| Crystal | Symmetry | Method | Remark | R2SCAN gap without the coupling [eV] |
|---|---|---|---|---|
| Rb2HgB9Se9 | P-1 | ML-r2SCAN | - | 2.26 |
| Cd3Si | P-4m2 | ML-r2SCAN | - | 0.21 |
| SrOsH2Cl8 | P-1 | ML-r2SCAN | - | 0.66 |
| Rb6OSe2 | P-3m1 | ML-r2SCAN | - | 1.83 |
| SnPdF4 | I4/mcm | ML-r2SCAN | - | 1.16 |
| RbKCuP | P21/m | ML-r2SCAN | - | 1.20 |
| Cs2ZnSn | I41/amd | ML-r2SCAN | - | 0.65 |
| CsRb2Ge9 | I-4m2 | ML-r2SCAN | - | 0.57 |
| Na2BaCaBr6 | R3 | ML-r2SCAN | - | 5.25 |
| RbPbVO4 | P21/m | ML-r2SCAN | - | 3.85 |
| O12H12N2 | P-1 | ML-r2SCAN | - | 3.08 |
| Y3O2F5 | P63/mcm | ML-r2SCAN | - | 5.92 |
| Tl2AgScCl6 | R-3 | ML-r2SCAN | - | 3.49 |
| Zr2Pt2InBi | I-42d | ML-r2SCAN | - | 0.97 |
| PbPO3F | P21/c | ML-r2SCAN | - | 4.69 |
| C14H24Br2Ta4O10 | P-1 | ML-r2SCAN | - | 2.81 |
| CuBe2GaTe4 | I-42m | ML-r2SCAN | - | 1.15 |
| CsDySe2 | R-3m | ML-r2SCAN | 4f levels left out | 2.14 |
| Sr3As2 | P-3m1 | ML-r2SCAN | - | 1.01 |
| Cd2PoSeS3O3 | P21/m | ML-r2SCAN | - | 1.95 |
| Lu16O16TeSe7 | C2/m | ML-r2SCAN | - | 2.03 |
| CaSnF4 | Amm2 | ML-r2SCAN | - | 3.66 |
| WTe4I | P-1 | ML-r2SCAN | - | 0.81 |
| TlYTe2 | R-3m | ML-r2SCAN | - | 0.76 |